| Compound | Space group | Functional | E<sub>f</sub> [eV atom⁻¹] |
|---|---|---|---|
| Ca<sub>4</sub>Pt<sub>2</sub>Ag | R-3m | ML-r2SCAN | -0.70 |
| Na<sub>5</sub>TlF<sub>8</sub> | I-4 | ML-r2SCAN+rVV10 | -2.75 |
| Ag<sub>2</sub>GaBO<sub>4</sub> | Pmn2<sub>1</sub> | ML-r2SCAN | -1.47 |
| Ta<sub>3</sub>W<sub>5</sub>Mo<sub>4</sub> | C2/m | ML-PBEsol | -0.11 |
| ZrNbO<sub>3</sub> | I4mm | ML-r2SCAN | -2.93 |
| Y<sub>3</sub>Zr<sub>3</sub>Nb<sub>10</sub>Zn<sub>5</sub>Rh<sub>3</sub> | P4mm | ML-r2SCAN | -0.26 |
| La4Ru11Rh4SiAs48 | R-3 | ML-r2SCAN | -0.56 |
| HfZrSc<sub>8</sub>SiN<sub>6</sub> | P4/mmm | ML-r2SCAN | -1.63 |
| Al3Zn | Cm | ML-r2SCAN | 0.04 |
| Ca<sub>6</sub>AlSb<sub>6</sub>Pt<sub>11</sub> | Immm | ML-r2SCAN | -0.93 |
| CaGa<sub>2</sub>Te<sub>2</sub>Se<sub>2</sub> | R-3m | ML-HSE06+D3 | -0.96 |
| TaCoB3 | P6/mmm | ML-r2SCAN+D4 | -0.48 |
| SeRhCu | Cmcm | ML-PBEsol | -0.14 |
| Pb11ZnTa4Te16 | Cm | ML-HSEsol | -0.33 |
| NaGeTe<sub>2</sub> | P2<sub>1</sub>/c | ML-r2SCAN+rVV10 | -0.47 |
| Pd<sub>6</sub>AuSb | P4/mmm | ML-r2SCAN | -0.23 |